Properties predicted by machine learning for real and hypothetical materials (not simulated directly)

ML-DFT (r2SCAN) run on crystalline Ag3Ta on top of amorphous alumina, interfacial oxygen 2 nm⁻² (remark: a learned potential made the glass; this method failed a lab check) finished: WF_eff = 4.42 eV
ML-DFT (r2SCAN) run on crystalline tantalum carbide on top of amorphous hafnium silicate, interfacial oxygen 4.5 nm⁻² (remark: a learned potential made the glass; this method failed a lab check) finished: WF_eff = 5.79 eV
ML-DFT (r2SCAN) run on Be3Sb on top of amorphous zirconia (remark: a learned potential made the glass; this method failed a lab check) finished: WF_eff = 3.62 eV
ML-DFT (r2SCAN) run on crystalline TcW on top of amorphous hafnium silicate, interfacial oxygen 4.5 nm⁻² (remark: a learned potential made the glass; this method failed a lab check) finished: WF_eff = 4.80 eV
ML-DFT (r2SCAN) run on crystalline Al3HfC4 on amorphous ZrO2 (remark: a learned potential made the glass; this method failed a lab check) finished: WF_eff = 3.66 eV
ML-DFT (r2SCAN) run on crystalline PtC on amorphous HfO2 with 4.5 O/nm² between them (remark: a learned potential made the glass; this method failed a lab check) finished: WF_eff = 5.01 eV
ML-DFT (r2SCAN) run on Ga3Sn on amorphous HfO2 (remark: a learned potential made the glass; this method failed a lab check) finished: WF_eff = 4.00 eV
ML-DFT (r2SCAN) run on Hf3Y on top of amorphous alumina (remark: a learned potential made the glass; this method failed a lab check) finished: WF_eff = 3.48 eV
ML-DFT (r2SCAN) run on crystalline Zr3Ta on top of amorphous zirconia (remark: a learned potential made the glass; this method failed a lab check) finished: WF_eff = 3.61 eV
ML-DFT (r2SCAN) run on crystalline Sn3WC4 on top of amorphous hafnium oxide (remark: a learned potential made the glass; this method failed a lab check) finished: WF_eff = 4.28 eV
ML-DFT (r2SCAN) run on Sn3Nb on amorphous HfSiO4 (remark: a learned potential made the glass; this method failed a lab check) finished: WF_eff = 4.46 eV
ML-DFT (r2SCAN) run on trinickel silicide on top of amorphous zirconia (remark: a learned potential made the glass; this method failed a lab check) finished: WF_eff = 4.27 eV